Estimates, from a fitted model

For each compound: ML-estimated thermal conductivity [W/m·K]; ML-estimated atomic volume Ω [Å³]; ML-estimated shear modulus μ [gigapascals]
ScY3Ge3O12 3.22, 12.6, 65
Pd2AlMnMg2Nd 16.6, 19.3, 38
RuNiSm2O6 2.89, 11.7, 60
Cs0.85Na0.15O1.87 0.71, 23, 6.7
ScAs2AgO7 [C2/c] 2.32, 13.4, 36
CoMg(CO3)2 5.3, 9.4, 62
CoYSb 2.45, 20, 52
In8Sb2O15 3.25, 13.1, 52
DyKTe2 1.88, 35, 19
NaRbI2 0.95, 42, 6.2
MnCuP0.93As0.07 2.81, 13.6, 53
AgGa0.87Al0.13S2 0.87, 21, 21
TiNbP 21.3, 15.2, 110
Na2GeH6O6 1.91, 9.7, 18
RhSiSe3 5.0, 22, 22
CuCr0.8Sn1.2S4 1.24, 19.2, 33
Eu2TbCa4B3O12 2.82, 13.3, 46
Bi3Fe5O12 3.46, 13.5, 43
RbLu(WO4)2 2.71, 13.3, 38
YSr2ClO3 [P4/nmm] 2.54, 17.9, 42
HgCs6S4 0.52, 38, 6.8
Ge0.01Ti2.99S4 2.58, 17.4, 54
CaLaGa0.6Al0.4O4 2.28, 13.1, 68
HfNa2S3 [C2/c] 1.79, 21, 25
InSr2PSe5 0.69, 27, 20
Ti0.25Ru0.75O2 [P42/mnm] 12.5, 10.5, 90
Fe2Si2O7 7.5, 11.0, 65
InRbTe2O8 [P-3m1] 2.95, 16.2, 25
NbLi3Se4 2.25, 26, 6.9
Cd0.96Be0.04Te 2.80, 33, 15
CaGeN2 13.4, 13.2, 64
MnPGe3 [C2/m] 10.4, 17.4, 49